Learned estimates of DFT results for possibly hypothetical materials.

[ML-r²SCAN] NiSnRh (C2/c): absorptive part ε_2 of the complex permittivity for 633 nm light = 18.8
[ML-r²SCAN] Sc6Fe2In (Immm): unscreened Drude plasma frequency ħω_p = 1.63 eV
[ML-r²SCAN+rVV10] KRb3Tl2I6 (C2/m): spin-orbit-corrected cohesive energy E_coh = 2.51 eV/atom
[ML-r²SCAN + SOC] Li3YBe2GaB3O11 (P21/c): VB spin-splitting coefficient α = 0.0000 eV Å